Surrogate-model predictions for known or invented materials:

Ba5Mn3Ru2O15 (space group R-3m), (10-14) surface, from the bulk band edges by ML-DFT-HSE06 => ionization potential (IP) 5.13 eV
(201)-oriented Mo2Ni3O11Te surface (space group C2/m, No. 12), from the bulk band edges by ML-DFT-HSE06 => ionization potential (IP) 7.92 eV
(10-12)-oriented N2OZr2 surface (space group P63/mmc, No. 194), from the bulk band edges by ML-DFT-r2SCAN => ionization potential (IP) 3.87 eV
Ag2Zr(TeO3)2F2 (space group Cmce), (021) surface, from the bulk band edges by ML-DFT-r2SCAN => ionization potential (IP) 5.65 eV
Mg3CdSe4 (magnesium cadmium selenide) (space group Pmn21, No. 31), (110) slab, from the bulk band edges by ML-r²SCAN+rVV10 => ionization potential (IP) 6.52 eV
(001)-oriented F5NaORb2V surface (space group I4mm, No. 107), from the bulk band edges by ML-DFT-HSE06 => ionization potential (IP) 4.88 eV
NiRe2O8 (nickel rhenium oxide) (space group C2/m, No. 12), (11-1) slab, from the bulk band edges by ML-r²SCAN+U+rVV10 => ionization potential (IP) 8.61 eV
CsK3ZnO3 (cesium potassium zinc oxide) (space group Cc, No. 9), (13-3) slab, from the bulk band edges by ML-DFT-HSE06 => ionization potential (IP) 2.78 eV
(001)-oriented S3SbSc surface (space group Pnma, No. 62), from the bulk band edges by ML-r²SCAN+rVV10 => ionization potential (IP) 6.05 eV
(110)-oriented stannite CdCu2GeTe4 surface, from the bulk band edges by ML-DFT-r2SCAN => ionization potential (IP) 5.09 eV
(103)-oriented Ag6S10Se3Sn3Th2 surface (space group P212121, No. 19), from the bulk band edges by ML-r²SCAN+rVV10 => ionization potential (IP) 5.72 eV
SnTe (tin telluride) (space group Pnma, No. 62), (101) slab, from the bulk band edges by ML-r²SCAN+rVV10 => ionization potential (IP) 4.44 eV
HoOBr (space group P4/nmm), (103) surface, from the bulk band edges by ML-DFT-r2SCAN (remark: 4f levels left out) => ionization potential (IP) 6.80 eV
Na2Ni2Mo3O12 (sodium nickel molybdenum oxide) (space group P212121, No. 19), (012) slab, from the bulk band edges by ML-DFT-HSE06 => ionization potential (IP) 8.11 eV
(010)-oriented C16H12N2O5Hg surface (space group C2/c, No. 15), from the bulk band edges by ML-DFT-HSE06 => ionization potential (IP) 6.57 eV
(011)-oriented As2Cs2Si surface (space group Ibam, No. 72), from the bulk band edges by ML-r²SCAN+rVV10 => ionization potential (IP) 2.41 eV